Crystal  Space group  Case  Method  Remark  Result
amorphous 81.7SiO2·13Al2O3·5.3La2O3  -  -  ML-DFT-r2SCAN  a learned potential made the glass  energy of formation (E_form) -3.03 eV/atom
germanium monotelluride  R3m  antimony substituting for tellurium  ML-DFT-HSE06  further charges may be stable  acceptor ionization energy (−/0) 0.00 eV
HoPdBi  F-43m  Te on Bi's site  ML-r2SCAN with HSE06 band edges  further charges may be stable; 4f levels left out  E(0/+) - E_VBM 0.18 eV
a-SiO2/a-HfO2 heterostructure with a ternary oxide interlayer of 50 cation% Al and 50 cation% Lu  -  -  ML-DFT-r2SCAN  a learned potential made the glass; this method failed a lab check; the HfO2 is largely crystalline  V_th shift -0.091 V
Cd(10-10)–TiS3 monolayer interface  -  -  ML-r2SCAN+rVV10 with HSE06 band edges  this method failed a lab check  n-type Schottky barrier height 0.17 eV
SbAsO3  P21/c  interstitial Li  ML-DD-RSH-CAM  further charges may be stable  E(0/+) - E_VBM 4.26 eV
Ba3Sc2Ti2Nb2O15  P-3m1  -  ML-DFT-HSE06  -  predicted energy band gap 3.76 eV
amorphous Ge0.78Al0.19Ta0.03O1.169N0.501  -  -  ML-DFT-r2SCAN  a learned potential made the glass  energy of formation (E_form) -1.79 eV/atom